| Crystal | Functional | Remark | Work of separation per unit area [J/m²] |
|---|---|---|---|
| P42/nmc HfO2(001) on Ibam SiS2(100) | ML-r2SCAN+rVV10 | this method failed a lab check | 0.24 |